{"compound": "AuSn4(001) (Ccce)/Zr3GeO8(101) (I-42m)", "method": "ML-r²SCAN+rVV10 with HSE06 band edges", "remark": "this method failed a lab check", "n-type barrier height [eV]": 1.9}
{"compound": "NiTe2(0001) (P-3m1)/GeO2(100) (P4_2/mnm)", "method": "ML-r²SCAN+rVV10 with HSE06 band edges", "remark": "this method failed a lab check", "n-type barrier height [eV]": -0.1}
{"compound": "Ti2GaN(0001) (P6_3/mmc)/RbTmO2(0001) (R-3m)", "method": "ML-r²SCAN+rVV10 with HSE06 band edges", "remark": "this method failed a lab check; 4f levels left out", "n-type barrier height [eV]": 4.5}
{"compound": "MgAg(110) (Pm-3m)/PbS(100) (Fm-3m)", "method": "ML-r²SCAN+rVV10 with HSE06 band edges", "remark": "this method failed a lab check", "n-type barrier height [eV]": -0.3}
{"compound": "Fm-3m Al(100) on P4/nmm LaOF(100)", "method": "ML-r²SCAN+rVV10 with HSE06 band edges", "remark": "this method failed a lab check", "n-type barrier height [eV]": 2.3}
{"compound": "Ti(0001) (P6_3/mmc)/Ca4As2O(101) (I4/mmm)", "method": "ML-r²SCAN+rVV10 with HSE06 band edges", "remark": "this method failed a lab check", "n-type barrier height [eV]": 0.0}
{"compound": "Fm-3m Pd(100) on P63mc AlN(10-10)", "method": "ML-r²SCAN+rVV10 with HSE06 band edges", "remark": "this method failed a lab check", "n-type barrier height [eV]": 3.5}
{"compound": "CoB(210) (Pnma)/Lu2WO6(001) (P2/c)", "method": "ML-r²SCAN+rVV10 with HSE06 band edges", "remark": "this method failed a lab check", "n-type barrier height [eV]": 1.1}
{"compound": "HfRu(110) (Pm-3m)/KAlF4(001) (P4/mbm)", "method": "ML-r²SCAN+rVV10 with HSE06 band edges", "remark": "this method failed a lab check", "n-type barrier height [eV]": 5.2}
{"compound": "Pmmn Cu3Sn(100) on P-3m1 MgAl2C2(10-11)", "method": "ML-r²SCAN+rVV10 with HSE06 band edges", "remark": "this method failed a lab check", "n-type barrier height [eV]": 1.9}
{"compound": "Ru2Si(001) (Pnma)/ZnS(110) (F-43m)", "method": "ML-r²SCAN+rVV10 with HSE06 band edges", "remark": "this method failed a lab check", "n-type barrier height [eV]": 1.4}
{"compound": "Ni2Si(100) (Pnma)/La3TaO7(110) (Cmcm)", "method": "ML-r²SCAN+rVV10 with HSE06 band edges", "remark": "this method failed a lab check", "n-type barrier height [eV]": 2.1}
{"compound": "Ni3Sn4(001) (C2/m)/LaAlO3(110) (Pm-3m)", "method": "ML-r²SCAN+rVV10 with HSE06 band edges", "remark": "this method failed a lab check", "n-type barrier height [eV]": 1.1}
{"compound": "Fe(110) (Im-3m)/LiNbO2(0001) (P6_3/mmc)", "method": "ML-r²SCAN+rVV10 with HSE06 band edges", "remark": "this method failed a lab check", "n-type barrier height [eV]": 2.2}
{"compound": "Nb5B6(010) (Cmmm)/PbTiO3(100) (P4mm)", "method": "ML-r²SCAN+rVV10 with HSE06 band edges", "remark": "this method failed a lab check", "n-type barrier height [eV]": 0.4}
{"compound": "Pm-3m ScAl3(100) on Ibam SiSe2(100)", "method": "ML-r²SCAN+rVV10 with HSE06 band edges", "remark": "this method failed a lab check", "n-type barrier height [eV]": 0.4}